Properties predicted by machine learning (not calculations).

[ML-r2SCAN+rVV10] Li2Te (111) [Fm-3m]/SiGe (110) [F-43m] interface (remark: this method failed a lab check): ideal work of separation = 0.43 J m⁻²
[ML-r2SCAN+rVV10] Fm-3m PbSe(110) on Pm-3m SrTiO3(110), fit 2 (remark: this method failed a lab check): ideal work of separation = 0.62 J m⁻²
[ML-r2SCAN+rVV10] P42/nmc HfO2(001) on P-3m1 Ba3MgNb2O9(01-11) (remark: this method failed a lab check): ideal work of separation = 1.48 J m⁻²
[ML-r2SCAN+rVV10] Zr3AlN (001) [Cmcm]/RuAl2 (101) [Fddd] interface (remark: this method failed a lab check): ideal work of separation = 3.24 J m⁻²